{"compound": "ZrSi5N8", "space_group": "P-6", "method": "ML-r2SCAN", "volume [Å³/atom]": 10.9}
{"compound": "C13H22N2O", "space_group": "P4/m", "method": "ML-r2SCAN+rVV10", "volume [Å³/atom]": 7.89}
{"compound": "Sr2ScMnFeAs3", "space_group": "Ibam", "method": "ML-PBEsol", "volume [Å³/atom]": 21.2}
{"compound": "Ba2S3", "space_group": "C2/c", "method": "ML-r2SCAN", "volume [Å³/atom]": 30.2}
{"compound": "Sc2GeO5", "space_group": "Cm", "method": "ML-r2SCAN", "volume [Å³/atom]": 12.2}
{"compound": "Na3Ba3AlAs4", "space_group": "P6_3mc", "method": "ML-HSE06", "volume [Å³/atom]": 30.0}
{"compound": "Mg5ZrO4(BiO3)2", "space_group": "C2/m", "method": "ML-r2SCAN", "volume [Å³/atom]": 12.9}
{"compound": "Ca2CuO4", "space_group": "Cmce", "method": "ML-r2SCAN", "volume [Å³/atom]": 11.7}
{"compound": "Nb6Ir5Ru", "space_group": "Immm", "method": "ML-r2SCAN", "volume [Å³/atom]": 15.8}
{"compound": "Ag2Te3O8", "space_group": "P2_1/c", "method": "ML-r2SCAN", "volume [Å³/atom]": 14.9}
{"compound": "CoGa2O6", "space_group": "P4_2/mnm", "method": "ML-r2SCAN", "volume [Å³/atom]": 9.23}
{"compound": "Fe2Mn3Ge", "space_group": "P4/mmm", "method": "ML-r2SCAN", "volume [Å³/atom]": 13.1}
{"compound": "KLiSi2O5", "space_group": "P21", "method": "ML-r2SCAN", "volume [Å³/atom]": 12.9}
{"compound": "TiSeS", "space_group": "P3m1", "method": "ML-r2SCAN+rVV10", "volume [Å³/atom]": 20.8}
{"compound": "Sr2Mn2O2SeS", "space_group": "Cm", "method": "ML-r2SCAN", "volume [Å³/atom]": 20.4}
{"compound": "Y2Cu9Sn3TeO12", "space_group": "P4/mmm", "method": "ML-r2SCAN+rVV10", "volume [Å³/atom]": 13.2}